Machine-learning estimates, not calculations

At the ML-predicted r2SCAN+rVV10 level, the cubic Pt(100)/orthorhombic LiC(011) interface (remark: this method failed a lab check: work of separation) shows an ideal work of separation of 2.4 J m⁻². At the ML-predicted r2SCAN+rVV10 level, the hexagonal Nb3S4(10-10)/hexagonal Nb3Se4(10-10) interface shows an ideal work of separation of 2 J m⁻².